amorphous Si$_{0.04}$Te$_{0.08}$S$_{0.88}$
functional: ML-r²SCAN with HSE06's shift
remark: a learned potential made the glass; this method failed a lab check
estimated Tauc gap: 1.88 eV

amorphous Si86B14 oxynitride with 84% N
functional: ML-r²SCAN with HSE06's shift
remark: a learned potential made the glass; this method failed a lab check
estimated Tauc gap: 4.55 eV

amorphous Si$_{0.66}$B$_{0.31}$Sr$_{0.03}$O$_{1.815}$
functional: ML-r²SCAN with HSE06's shift
remark: a learned potential made the glass; this method failed a lab check
estimated Tauc gap: 7.82 eV

amorphous Zr$_{0.59}$Mg$_{0.41}$O$_{1.59}$
functional: ML-r²SCAN with HSE06's shift
remark: a learned potential made the glass; this method failed a lab check
estimated Tauc gap: 5.29 eV